Machine-learning estimates, not calculations

| formula | symmetry | case | method | result |
|---|---|---|---|---|
| 4H-SiC | P63mc | Ti on Si's site next to Zn on Si's site | ML-predicted HSE06 | binding energy (positive if they attract) (Ti_Si(0) + Zn_Si(-2) → Ti_Si–Zn_Si(-2)) 0.18 eV |
| ferroelectric orthorhombic hafnium dioxide | - | Ca–C complex (Ca_Hf–C_O) | ML-HSE06 | binding energy (positive if they attract) (between neutral defects) 5.06 eV |